rhombohedral CrSi3N3H6S6 (space group No. 148)
functional: ML-r²SCAN+rVV10
mean field temperature: 13.9 K

tetragonal NiAlSb2 (space group No. 141)
functional: ML-r²SCAN
rms Fermi velocity: 6.51 ×10⁵ m/s

rhombohedral In2Zn3S2 (space group No. 166)
functional: ML-r²SCAN
mean sound speed: 2.31 km/s

Pt8As2Ir (space group C2/m)
functional: ML-r²SCAN
plasmonic quality −ε1/ε2 at 633 nm: 0.30

Y27GaB53 (space group P-6m2)
functional: ML-r²SCAN
density: 5.00 g/cm³

rhombohedral In4HgSb4Se (space group No. 160), at 300 K
functional: ML-r²SCAN+rVV10
frequency below which heat is carried (90%): 77 cm-1

rhombohedral Be2Sr18P9C2N7 (space group No. 148), at 300 K
functional: ML-r²SCAN+rVV10
median speed (heat carriers): 2.54 km/s

orthorhombic Tb4Ba2Si3As (space group No. 38)
functional: ML-r²SCAN
interband ε2 (0.5 eV): 17.1